Estimated by a model fitted to DFT

cubic TiW(100) [bcc (100)] on top of hexagonal Nb4AlC3(0001)
functional: ML-predicted r²SCAN+rVV10
W_sep: 4.03 J m⁻²